Rough figures, taken from calculations and perturbed at random

{"formula": "wurtzite GaN", "sg": "P63mc", "case": "B on Ga's site next to Ge on Ga's site", "xc": "approximate HSE06", "binding energy (neutral defects, positive means attraction) [eV]": 0.41}
{"formula": "α-quartz silicon dioxide", "case": "defect pair of substitutional Ge on the Si site and a missing Si atom", "xc": "approximate HSE06", "remark": "Ge_Si–v_Si(-2) can rearrange into a lower defect; Ge_Si–v_Si(-2) may not be converged; Ge_Si–v_Si can rearrange into a lower defect; the host may rearrange around v_Si(-2)", "binding energy (Ge_Si⁰ + v_Si²⁻ ⇌ (Ge_Si-v_Si)²⁻, positive means attraction) [eV]": 1.17}
{"formula": "zircon-type hafnium orthosilicate", "case": "defect pair of substitutional N on the O site and substitutional Ti on the Hf site", "xc": "approximate HSE06", "remark": "N_O–Ti_Hf(+5) may not be converged; the host may rearrange around N_O–Ti_Hf(+5); N_O(+5) may not be converged; the host may rearrange around N_O(+5)", "binding energy (N_O⁵⁺ + Ti_Hf⁰ ⇌ (N_O-Ti_Hf)⁵⁺, positive means attraction) [eV]": 0.34}
{"formula": "germanium-I", "case": "N–vacancy pair", "xc": "approximate HSE06", "binding energy (N_Ge⁻ + v_Ge²⁻ ⇌ (N_Ge-v_Ge)³⁻, positive means attraction) [eV]": 2.21}
{"formula": "polar orthorhombic hafnium dioxide", "sg": "#29", "case": "defect pair of substitutional Si on the Hf site and a missing Hf atom", "xc": "approximate HSE06", "remark": "the host may rearrange around Si_Hf–v_Hf(0); v_Hf(0) can rearrange into a lower defect; the host may rearrange around v_Hf(0); v_Hf can rearrange into a lower defect", "binding energy (Si_Hf⁰ + v_Hf⁰ ⇌ (Si_Hf-v_Hf)⁰, positive means attraction) [eV]": 0.99}
{"formula": "rutile stannic oxide", "sg": "#136", "case": "defect pair of substitutional F on the O site and substitutional Zn on the Sn site", "xc": "approximate HSE06", "binding energy (neutral defects, positive means attraction) [eV]": 3.1}
{"formula": "beta-trisilicon tetranitride", "sg": "#176", "case": "defect pair of substitutional C on the N site and substitutional Hf on the Si site", "xc": "approximate HSE06", "binding energy (neutral defects, positive means attraction) [eV]": -0.18}
{"formula": "zinc-blende SiGe", "sg": "F-43m", "case": "B on Si's site next to C on Si's site, an ordered alloy", "xc": "approximate HSE06", "remark": "B_Si–C_Si(-1) can rearrange into a lower defect; B_Si(-1) can rearrange into a lower defect; C_Si(0) can rearrange into a lower defect", "binding energy (B_Si⁻ + C_Si⁰ ⇌ (B_Si-C_Si)⁻, positive means attraction) [eV]": -0.2}
{"formula": "C", "sg": "Fd-3m", "case": "B on C's site next to N on C's site", "xc": "approximate HSE06", "binding energy (Fermi level at the conduction band minimum, positive means attraction) [eV]": 0.32}
{"formula": "monoclinic zirconium oxide", "case": "defect pair of substitutional Al on the Zr site and substitutional Cl on the O site", "xc": "approximate HSE06", "remark": "the host may rearrange around Al_Zr–Cl_O(+4); the host may rearrange around Al_Zr(+1); the host may rearrange around Cl_O(+3)", "binding energy (Al_Zr⁺ + Cl_O³⁺ ⇌ (Al_Zr-Cl_O)⁴⁺, positive means attraction) [eV]": 2.06}
{"formula": "indium gallium zinc oxide (InGaZnO4)", "sg": "#10", "case": "defect pair of substitutional Mg on the Zn site and a missing O atom, ordered alloy phase", "xc": "approximate HSE06", "binding energy (neutral defects, positive means attraction) [eV]": -0.73}
{"formula": "2H-aluminium nitride", "case": "defect pair of substitutional Si on the Al site and a missing N atom", "xc": "approximate HSE06", "binding energy (Si_Al⁺ + v_N⁺ ⇌ (Si_Al-v_N)²⁺, positive means attraction) [eV]": -0.85}
{"formula": "hafnium zirconate (HfZrO4)", "sg": "#7", "case": "defect pair of substitutional Al on the Hf site and substitutional C on the O site, ordered alloy phase", "xc": "approximate HSE06", "remark": "the host may rearrange around C_O(+4)", "binding energy (Fermi level in the middle of the gap, positive means attraction) [eV]": 2.67}
{"formula": "tetragonal strontium titanium oxide", "case": "defect pair of substitutional F on the O site and substitutional Na on the Sr site", "xc": "approximate HSE06", "remark": "sensitive to the host's soft mode; the perfect host can distort, which the reference lacks", "binding energy (neutral defects, positive means attraction) [eV]": 3.19}
{"formula": "rutile (titania)", "case": "defect pair of substitutional Ga on the Ti site and the H interstitial", "xc": "approximate HSE06", "remark": "sensitive to the host's soft mode", "binding energy (neutral defects, positive means attraction) [eV]": 2.62}
{"formula": "cubic boron nitride", "case": "defect pair of substitutional Be on the B site and substitutional Be on the B site", "xc": "approximate HSE06", "remark": "a level of Be_B–Be_B(0) may be missing", "binding energy (neutral defects, positive means attraction) [eV]": 1.23}
{"formula": "bixbyite indium sesquioxide", "case": "defect pair of a missing O atom and the H interstitial", "xc": "approximate HSE06", "remark": "the atom fills the vacancy", "binding energy (neutral defects, positive means attraction) [eV]": 0.73}
{"formula": "ZB indium(III) phosphide", "case": "defect pair of substitutional S on the P site and substitutional S on the P site", "xc": "approximate HSE06", "binding energy (S_P⁺ + S_P⁺ ⇌ (S_P-S_P)²⁺, positive means attraction) [eV]": -0.25}
{"formula": "disilicon dinitride oxide (Si2N2O)", "sg": "#36", "case": "defect pair of substitutional F on the O site and a N-on-O antisite defect", "xc": "approximate HSE06", "remark": "the host may rearrange around F_O(0)", "binding energy (neutral defects, positive means attraction) [eV]": 3.45}
{"formula": "hexagonal lanthanum(III) oxide", "case": "defect pair of substitutional F on the O site and substitutional N on the O site", "xc": "approximate HSE06", "binding energy (F_O⁻ + N_O⁻ ⇌ (F_O-N_O)²⁻, positive means attraction) [eV]": 0.28}
{"formula": "alpha-Al2O3", "sg": "R-3c", "case": "Mg on Al's site next to a vacancy of O", "xc": "approximate HSE06", "binding energy (Mg_Al⁻ + v_O⁺ ⇌ (Mg_Al-v_O)⁰, positive means attraction) [eV]": 0.9}
{"formula": "4H-carborundum", "case": "defect pair of substitutional P on the C site and the O interstitial", "xc": "approximate HSE06", "remark": "P_C–O_i(+1) is lower with its parts further apart", "binding energy (P_C⁺ + O_i⁰ ⇌ (P_C-O_i)⁺, positive means attraction) [eV]": -0.63}
{"formula": "cubic calcium difluoride", "case": "defect pair of substitutional Y on the Ca site and interstitial F", "xc": "approximate HSE06", "binding energy (Y_Ca⁺ + F_i⁻ ⇌ (Y_Ca-F_i)⁰, positive means attraction) [eV]": 0.25}
{"formula": "beta-gallia", "case": "defect pair of substitutional Mg on the Ga site and substitutional S on the O site", "xc": "approximate HSE06", "binding energy (neutral defects, positive means attraction) [eV]": 1.08}
{"formula": "diamond cubic elemental silicon", "case": "defect pair of substitutional Sb and the N interstitial", "xc": "approximate HSE06", "binding energy (Sb_Si⁺ + N_i⁰ ⇌ (Sb_Si-N_i)⁺, positive means attraction) [eV]": 0.27}
{"formula": "molybdenite (molybdenum(IV) sulfide)", "sg": "#194", "case": "defect pair of substitutional Se on the S site and the H interstitial", "xc": "approximate HSE06", "binding energy (neutral defects, positive means attraction) [eV]": 0.23}
{"formula": "2H-WSe2", "sg": "P63/mmc", "case": "P on Se's site next to Re on W's site", "xc": "approximate HSE06", "remark": "the donor level of Re_W is probably too deep", "binding energy (neutral defects, positive means attraction) [eV]": 1.43}
{"formula": "cubic Y2O3", "sg": "Ia-3", "case": "N on O's site next to Si on Y's site", "xc": "approximate HSE06", "remark": "N_O–Si_Y(+5) has rearranged away from the named sites; N_O–Si_Y(+5) may not be converged", "binding energy (N_O⁴⁺ + Si_Y⁺ ⇌ (N_O-Si_Y)⁵⁺, positive means attraction) [eV]": 1.06}
{"formula": "zinc-blende gallium(III) phosphide", "sg": "#216", "case": "defect pair of a missing P atom and the H interstitial", "xc": "approximate HSE06", "remark": "v_P–H_i(-2) can rearrange into a lower defect; v_P–H_i can rearrange into a lower defect; v_P(-3) can rearrange into a lower defect; v_P can rearrange into a lower defect; a lower state of v_P(-3) may be missing", "binding energy (Fermi level at the conduction band minimum, positive means attraction) [eV]": 1.01}
{"formula": "rhombohedral LaAlO3", "sg": "R-3c", "case": "Ca on La's site next to Hf on Al's site", "xc": "approximate HSE06", "binding energy (Fermi level in the middle of the gap, positive means attraction) [eV]": 0.38}